* TiN(001)–LaPO4(010) interface: ML-r2SCAN+rVV10 with HSE06 band edges Φ_Bn 2.21 eV
* (110)-oriented Al9C2O19B surface (Cm): ML-r2SCAN IP 7.09 eV
* iridium(III) sulfide (Pbcn), Br_S: ML-r2SCAN with HSE06 band edges (remark: further charges may be stable) ε(+/0) − E_v 1.66 eV
* AgZn2BSe4 (I-42m), Zn on B's site: ML-HSE06 (remark: further charges may be stable) ε(+/0) − E_v 0.03 eV
* calcium selenide (Pnma), selenium vacancy hopping, ion charge: -2, path: the easiest: ML-r2SCAN+rVV10 on a learned potential's paths migration barrier 1.47 eV
* Ir3Nb on amorphous Al2O3: ML-r2SCAN (remark: a learned potential made the glass; this method failed a lab check) metal gate effective work function 4.64 eV
* amorphous Ge34Te4Se62: ML-r2SCAN+rVV10 (remark: a learned potential made the glass) density 4.24 g/cm³
* Ti4Ba2O9I2 (C2/m): ML-r2SCAN valence-band hole effective mass 1.39 mₑ
* RbH (Fm-3m), interstitial Ni, in the growth that favours it most: ML-r2SCAN+rVV10 with HSE06 band edges (remark: further charges may be stable) defect formation energy E^f for a mid-gap Fermi level 1.96 eV
* Gd3CaAlSi3O10N2 (I41/a): ML-HSE06 predicted energy gap 4.36 eV
* TcCoAc2O6 (P-1): ML-r2SCAN+U conduction-band effective mass 2.8 mₑ
* crystalline Rh3VN4 on amorphous ZrO2: ML-r2SCAN (remark: a learned potential made the glass; this method failed a lab check) metal gate effective work function 4.23 eV